Surrogate-model predictions

| crystal | space group | system | method | remark | result |
|---|---|---|---|---|---|
| 4H-SiC | - | one F atom in place of a host C atom with an interstitial Mn atom as its nearest neighbour | ML-predicted HSE06 | - | binding energy of the pair in charge state +3 0.38 eV |
| GaSb | F-43m | vacancy-mediated nickel diffusion, zinc-blende, on Ga's site, paired with a vacancy of Ga, charge 0 | ML-predicted r2SCAN | - | migration enthalpy 1.45 eV |
| wurtzite AlN | P63mc | As_N-Sc_Al complex | surrogate HSE06 | shallow levels aren't counted | ε(+2/+1) above the valence band maximum 0.85 eV |
| bixbyite Y2O3 | - | Fe_i-Li_i complex | surrogate HSE06 | shallow levels aren't counted | E(+3/+2) − E_VBM 1.89 eV |
| wurtzite ZnO | - | mobile interstitial P in the +1 charge state | surrogate HSE06 | - | migration energy 1.23 eV |
| α-Al2O3 | R-3c | nearest-neighbor pair of Sc replacing an Al atom and a C_Al substitution | ML-predicted HSE06 | - | binding energy with pair and constituents neutral 0.61 eV |
| HfO2 | - | +1 state of the interstitial N atom, polar orthorhombic | estimated HSE06 | - | migration barrier 1.35 eV |
| YF3 | Pnma | migration of interstitial Cr, orthorhombic, charge +3 | ML-estimated r2SCAN | - | migration enthalpy 1.81 eV |
| wurtzite BeO | - | complex of substitutional La on the Be site and a vacancy on the O sublattice at nearest-neighbour separation | ML-predicted HSE06 | shallow levels aren't counted | E(-2/-3) − E_VBM 8.5 eV |
| diamond | - | interstitial S atom with charge +1 | estimated HSE06 | - | migration barrier 3.4 eV |
| Nb | - | Cr_Nb–V_Nb complex, bcc | surrogate r2SCAN | - | migration barrier 1.02 eV |
| cubic GaAs | - | one Sr atom in place of a host Ga atom and the Sn-on-Ga substitution side by side | surrogate HSE06 | - | binding energy (positive if they attract) (Sn_Ga(+1) + Sr_Ga(-1) → Sn_Ga–Sr_Ga(0)) 0.27 eV |